# Learned estimates of DFT results for real and hypothetical materials (not calculations)

ML-r2SCAN run on amorphous HfO2 covered by largely disordered AlTc (remark: a learned potential made the glass; this method failed a lab check) finished: effective work function = 3.94 eV
ML-r2SCAN run on amorphous Al2O3 covered by TiOs (remark: a learned potential made the glass; this method failed a lab check) finished: effective work function = 3.90 eV
ML-r2SCAN run on amorphous HfO2 covered by Cr3Mo (remark: a learned potential made the glass; this method failed a lab check) finished: effective work function = 3.89 eV
ML-r2SCAN run on crystalline MoNbN2 on amorphous Al2O3 (remark: a learned potential made the glass; this method failed a lab check) finished: effective work function = 3.57 eV
ML-r2SCAN run on largely disordered Ta3Lu on amorphous SiO2 (remark: a learned potential made the glass; this method failed a lab check) finished: effective work function = 3.56 eV
ML-r2SCAN run on amorphous ZrO2 covered by largely disordered AuRu, with 7 interfacial O atoms per nm² (remark: a learned potential made the glass; this method failed a lab check) finished: effective work function = 5.89 eV
ML-r2SCAN run on amorphous Al2O3 covered by Ag3Pt (remark: a learned potential made the glass; this method failed a lab check) finished: effective work function = 4.34 eV
ML-r2SCAN run on amorphous ZrO2 covered by RuCo (remark: a learned potential made the glass; this method failed a lab check) finished: effective work function = 4.48 eV
ML-r2SCAN run on amorphous ZrO2 covered by crystalline C3ZrN4, with 4.5 interfacial O atoms per nm² (remark: a learned potential made the glass; this method failed a lab check) finished: effective work function = 4.33 eV
ML-r2SCAN run on amorphous HfO2 covered by crystalline PtTc (remark: a learned potential made the glass; this method failed a lab check) finished: effective work function = 4.75 eV
ML-r2SCAN run on amorphous Al2O3 covered by largely disordered Zr3Cr (remark: a learned potential made the glass; this method failed a lab check) finished: effective work function = 3.59 eV
ML-r2SCAN run on Ni3Hf on amorphous HfO2 (remark: a learned potential made the glass; this method failed a lab check) finished: effective work function = 3.94 eV